Machine-learning estimates, not calculations

film of SrF2(111) on Dy2O2Te(102) by estimated r²SCAN+rVV10 => interface separation energy 0.7 J m-2
I41/amd Sn(100) on Pnma Nb2C(100) by estimated r²SCAN+rVV10 => interface separation energy 2.9 J m-2
film of SrBi2Ta2O9(100) on CeO2(110) by estimated r²SCAN+rVV10 => interface separation energy 1.4 J m-2
film of Zn(0001) on Ba4Sb2O(001) by estimated r²SCAN+rVV10 (remark: this method failed a lab check: work of separation) => interface separation energy 0.9 J m-2